Estimated by a model fitted to DFT

Q: What does ML-estimated HSE06 give for Cd on Ga's site next to Si on Ga's site in zinc-blende GaAs?
A: The binding energy (positive if they attract) (Fermi level at the valence band's top) is 0.34 eV.

Task: estimate the surrogate HSE06 result for Au on C's site next to O on C's site in C in Fd-3m.
Answer: binding energy for E_F pinned at the valence band's top 3.17 eV

Task: estimate the estimated HSE06 result for B occupying one Zn site as a nearest neighbour of an extra Na atom between lattice sites in zinc-blende ZnTe.
Answer: fixed-charge binding energy (q = +2) -0.26 eV

Q: What does ML-estimated HSE06 give for the As_In-F_i complex in crystalline InGaZnO4, with Ga and Zn ordered in rows?
A: The fixed-charge binding energy (q = +2) is 0.23 eV.

Task: estimate the ML-predicted HSE06 result for F on O's site next to Re on Si's site in alpha-quartz SiO2.
Answer: binding energy (positive if they attract) (between neutral defects) 2.33 eV

Q: What does ML-estimated HSE06 give for As on S's site next to interstitial K in bulk 2H-MoS2?
A: The binding energy of the 0 complex is 0.51 eV.

Task: estimate the ML-predicted HSE06 result for a complex of C at a Si site and an extra, interstitial Cr atom in β-Si3N4 in P63/m.
Answer: neutral complex dissociation energy 2.53 eV

Task: estimate the estimated HSE06 result for a vacancy on the Mg sublattice in the first coordination shell of substitutional S on the O site in rock-salt MgO.
Answer: complex binding energy for total charge -2 0.9 eV

Task: estimate the ML-predicted HSE06 result for substitutional Ta on the Zr sublattice next to a Ni atom at an interstitial site in baddeleyite (ZrO2).
Answer: binding energy with pair and constituents neutral 0.34 eV

Q: What does ML-predicted HSE06 give for a single F atom replacing N directly beside an extra Fe atom between lattice sites in wurtzite GaN?
A: The association energy for F_N(0) + Fe_i(0) → F_N–Fe_i(0) is 0.89 eV.

Task: estimate the ML-estimated HSE06 result for a S_O substitution paired with Zr in place of one Cu atom in cuprite Cu2O.
Answer: complex binding energy for total charge 0 0.11 eV

Task: estimate the estimated HSE06 result for substitutional Ag on the Si sublattice paired with Sb substituting for Si in c-Si.
Answer: binding energy (Fermi level at the conduction band's bottom) 1.09 eV

Task: estimate the surrogate HSE06 result for a nearest-neighbor pair of a Cr_i interstitial and substitutional carbon on the aluminum sublattice in sapphire (Al2O3).
Answer: binding energy associated with C_Al(-1) + Cr_i(0) → C_Al–Cr_i(-1) 3.79 eV

Task: estimate the ML-estimated HSE06 result for Ca on Ti's site next to F on O's site in tetragonal SrTiO3 in I4/mcm.
Answer: Fermi-level-dependent binding energy at the conduction band's bottom 0.22 eV

Q: What does estimated HSE06 give for As occupying one N site adjacent to Hf substituting for B in zinc-blende BN?
A: The neutral binding energy is 0.18 eV.

Task: estimate the ML-predicted HSE06 result for a complex of F at an O site and a Be interstitial in rhombohedral LaAlO3 in R-3c.
Answer: binding energy (positive if they attract) (Fermi level at the valence band's top) -0.26 eV

Q: What does ML-predicted HSE06 give for iodine on the silicon site paired with a P_Si substitution in beta-SiC?
A: The binding energy (positive if they attract) (I_Si(+2) + P_Si(+1) → I_Si–P_Si(+3)) is -0.76 eV.

Task: estimate the ML-estimated HSE06 result for a complex of Se replacing a P atom and a Cu atom at an interstitial site in zinc-blende InP in F-43m.
Answer: binding energy (positive if they attract) (Se_P(+1) + Cu_i(+1) + 2 e⁻ → Se_P–Cu_i(0)) -0.37 eV

Task: estimate the ML-estimated HSE06 result for a nearest-neighbor pair of a H_i interstitial and substitutional Zn on the Si sublattice in SiGe, ordered as zinc blende (the real alloy is random).
Answer: binding energy in the neutral charge state 1.66 eV

Task: estimate the surrogate HSE06 result for Sn on the Si sublattice and La occupying one Si site on neighbouring sites in ZrSiO4 in I41/amd.
Answer: equilibrium binding energy at the valence band's top 0.09 eV

Q: What does ML-HSE06 hybrid DFT give for the complex formed by substitutional arsenic and an interstitial vanadium atom in diamond-cubic Ge in No. 227?
A: The Eb for As_Ge⁺ + vanadiumᵢ⁰ → (As_Ge–vanadiumᵢ)⁺ (energy released on pairing) is 0.23 eV.

Q: What does ML-predicted HSE06 give for Ga on In's site next to Sb on In's site in bixbyite In2O3 in Ia-3?
A: The binding energy associated with Ga_In(0) + Sb_In(+2) → Ga_In–Sb_In(+2) is 0.07 eV.

Task: estimate the ML-HSE06 result for the Y_Zr-Co_i complex in HfZrO4 in Pc (an ordered alloy).
Answer: binding energy (positive if they attract) (Y_Zr(-1) + Co_i(+3) → Y_Zr–Co_i(+2)) 0.67 eV

Task: estimate the surrogate HSE06 result for a nearest-neighbor pair of a cadmium atom occupying an aluminum site and boron substituting for aluminum in wurtzite AlN.
Answer: energy lowering upon pairing, B_Al(0) + Cd_Al(-1) → B_Al–Cd_Al(-1) 0.26 eV

Q: What does ML-HSE06 give for substitutional Na on the Zn sublattice beside C replacing a S atom in zinc-blende ZnS?
A: The pair binding energy (C_S(-1) + Na_Zn(-1) → C_S–Na_Zn(-2)) is -0.08 eV.

Q: What does surrogate HSE06 give for the Li_i-Sn_i pair in rutile SnO2 in P42/mnm?
A: The defect-pair binding energy for Li_i(+1) + Sn_i(+2) → Li_i–Sn_i(+3) is -0.42 eV.

Q: What does estimated HSE06 give for I on the As sublattice and the F_As substitutional defect side by side in B3 AlAs?
A: The energy released by the reaction F_As(0) + I_As(0) → F_As–I_As(0) is 1.8 eV.

Q: What does estimated HSE06 give for a complex of germanium replacing a beryllium atom and a Li_Be substitution in wurtzite BeO?
A: The binding energy for E_F pinned at the valence band's top is 0.33 eV.

Q: What does ML-predicted HSE06 give for Ca on Ge's site next to a vacancy of O in rutile GeO2 in P42/mnm?
A: The neutral binding energy is 5.59 eV.

Q: What does estimated HSE06 give for a complex of substitutional As on the O site and a single N atom replacing O at nearest-neighbour separation in bixbyite Sc2O3?
A: The binding energy of the +1 complex is 2.13 eV.

Task: estimate the ML-estimated HSE06 result for the C_Zn-Cr_i pair in wurtzite ZnO.
Answer: binding energy of the +5 complex -0.97 eV

Task: estimate the ML-estimated HSE06 result for a complex of yttrium substituting for hafnium and a V_Hf vacancy in monoclinic HfO2.
Answer: pair binding energy for a Fermi level at the conduction band's bottom -0.62 eV